crystal, symmetry, method, formation energy per atom [eV per atom]
Ti3NbAl2N2, P3m1, ML-DFT-PBEsol, -1.18
YbErMgSi2, P4/mbm, ML-DFT-r2SCAN, -0.68